ML-DFT (r2SCAN) gives amorphous Si32.3Ti1.4Al1.4O55.8N9.1 (remark: a learned potential made the glass) a formation energy per atom (ΔE_f) of -2.61 eV/atom.

ML-r2SCAN+D3 predicts that amorphous silicon-antimony-selenium-sulfur (5 at.% Si, 17 at.% Sb, 66 at.% Se and 12 at.% S) (remark: a learned potential made the glass) has a formation energy per atom (ΔE_f) of -0.09 eV/atom.

ML-r2SCAN+D3 predicts that amorphous arsenic-tellurium (36 at.% As and 64 at.% Te) (remark: a learned potential made the glass) has a formation energy per atom (ΔE_f) of 0.12 eV/atom.

ML-DFT (r2SCAN) predicts that amorphous Si17.3Al12.6Sr9.5O55.8N4.8 (remark: a learned potential made the glass) has a formation energy per atom (ΔE_f) of -2.95 eV/atom.

ML-DFT (r2SCAN) predicts that amorphous Si28.8Mg6.8O64.4 (remark: a learned potential made the glass) has a formation energy per atom (ΔE_f) of -2.91 eV/atom.

ML-DFT (r2SCAN) gives amorphous Si23.4Sc9Ta2.1O65.5 (remark: a learned potential made the glass) a formation energy per atom (ΔE_f) of -3.09 eV/atom.

ML-DFT (r2SCAN) predicts that amorphous Pd82Sr18 oxide (remark: a learned potential made the glass) has a formation energy per atom (ΔE_f) of -1.62 eV/atom.

ML-r2SCAN+D3 gives amorphous S11Se89 (remark: a learned potential made the glass) a formation energy per atom (ΔE_f) of 0.08 eV/atom.

ML-r2SCAN+D3 gives amorphous As3Te2 (remark: a learned potential made the glass) a formation energy per atom (ΔE_f) of 0.12 eV/atom.

ML-DFT (r2SCAN) gives amorphous Sc52Si38Al10 oxynitride with 12% N (remark: a learned potential made the glass) a formation energy per atom (ΔE_f) of -3.07 eV/atom.

ML-r2SCAN+D3 predicts that amorphous gallium-germanium-silicon-tellurium (3 at.% Ga, 10 at.% Ge, 12 at.% Si and 75 at.% Te) (remark: a learned potential made the glass) has a formation energy per atom (ΔE_f) of 0.04 eV/atom.

ML-r2SCAN+D3 gives amorphous Sb25Ge34Se23Te18 (remark: a learned potential made the glass) a formation energy per atom (ΔE_f) of -0.01 eV/atom.

ML-DFT (r2SCAN) gives amorphous Al24.3Ti9.4Mg5.5O60.8 (remark: a learned potential made the glass) a formation energy per atom (ΔE_f) of -3.09 eV/atom.

ML-r2SCAN+D3 predicts that amorphous aluminum-germanium-selenium (13 at.% Al, 15 at.% Ge and 72 at.% Se) (remark: a learned potential made the glass) has a formation energy per atom (ΔE_f) of -0.30 eV/atom.

ML-DFT (r2SCAN) gives amorphous Si35.4Al1.5O43.6N19.6 (remark: a learned potential made the glass) a formation energy per atom (ΔE_f) of -2.23 eV/atom.

ML-DFT (r2SCAN) predicts that amorphous Si27.2Al6La4.1O48.9N13.8 (remark: a learned potential made the glass) has a formation energy per atom (ΔE_f) of -2.57 eV/atom.

ML-DFT (r2SCAN) gives amorphous Al21.7Si9.9Sc6.5O62 (remark: a learned potential made the glass) a formation energy per atom (ΔE_f) of -3.16 eV/atom.

ML-r2SCAN+D3 gives amorphous silicon-arsenic-sulfur (19 at.% Si, 24 at.% As and 57 at.% S) (remark: a learned potential made the glass) a formation energy per atom (ΔE_f) of -0.37 eV/atom.

ML-DFT (r2SCAN) gives amorphous Ti28.4Si5.8O60.5N5.3 (remark: a learned potential made the glass) a formation energy per atom (ΔE_f) of -2.68 eV/atom.

ML-DFT (r2SCAN) gives amorphous Ti42Al39Si19 oxide (remark: a learned potential made the glass) a formation energy per atom (ΔE_f) of -3.03 eV/atom.

ML-r2SCAN+D3 gives amorphous As30Si14Ge9Se47 (remark: a learned potential made the glass) a formation energy per atom (ΔE_f) of -0.15 eV/atom.

ML-DFT (r2SCAN) gives amorphous Si18.8Sr10.3Sn7.7O63.2 (remark: a learned potential made the glass) a formation energy per atom (ΔE_f) of -2.84 eV/atom.

ML-DFT (r2SCAN) gives amorphous Si28.1Ta4.1Al2.1O57.8N7.9 (remark: a learned potential made the glass) a formation energy per atom (ΔE_f) of -2.64 eV/atom.

ML-r2SCAN+D3 predicts that amorphous germanium-arsenic-tellurium-sulfur (19 at.% Ge, 5 at.% As, 43 at.% Te and 33 at.% S) (remark: a learned potential made the glass) has a formation energy per atom (ΔE_f) of -0.07 eV/atom.

ML-DFT (r2SCAN) gives amorphous Si15Al12.7Sr8.8Ti1.9O61.6 (remark: a learned potential made the glass) a formation energy per atom (ΔE_f) of -3.13 eV/atom.

ML-r2SCAN+D3 predicts that amorphous germanium-arsenic-antimony-tellurium-sulfur (16 at.% Ge, 19 at.% As, 12 at.% Sb, 45 at.% Te and 8 at.% S) (remark: a learned potential made the glass) has a formation energy per atom (ΔE_f) of 0.03 eV/atom.

ML-DFT (r2SCAN) predicts that amorphous La26.4Si14.9O37.6N21.1 (remark: a learned potential made the glass) has a formation energy per atom (ΔE_f) of -2.67 eV/atom.

ML-DFT (r2SCAN) gives amorphous Mg63Si37 oxynitride with 29% N (remark: a learned potential made the glass) a formation energy per atom (ΔE_f) of -2.34 eV/atom.

ML-DFT (r2SCAN) predicts that amorphous Se56Al41Y3 oxynitride with 26% N (remark: a learned potential made the glass) has a formation energy per atom (ΔE_f) of -1.85 eV/atom.

ML-r2SCAN+D3 gives amorphous germanium-arsenic-tellurium-sulfur (20 at.% Ge, 18 at.% As, 46 at.% Te and 16 at.% S) (remark: a learned potential made the glass) a formation energy per atom (ΔE_f) of 0.01 eV/atom.

ML-DFT (r2SCAN) gives amorphous Si62Al21La17 oxynitride with 39% N (remark: a learned potential made the glass) a formation energy per atom (ΔE_f) of -2.33 eV/atom.

ML-r2SCAN+D3 gives amorphous arsenic-oxygen (15 at.% As and 85 at.% O) (remark: a learned potential made the glass) a formation energy per atom (ΔE_f) of -1.78 eV/atom.